# A fitted model's guesses for materials that may not exist (not simulated directly)

formula & symmetry & case & theory & result \\
\hline
ScRu2Ga2 & Fm-3m & (331) surface & ML-RPBE & RPBE adsorption energy of H -0.62 eV \\
VSb$_{2}$Se$_{7}$ & C2/m, monoclinic & (010) surface plane & ML-RPBE & RPBE E$_{ad}$(H$_{2}$O) -0.13 eV \\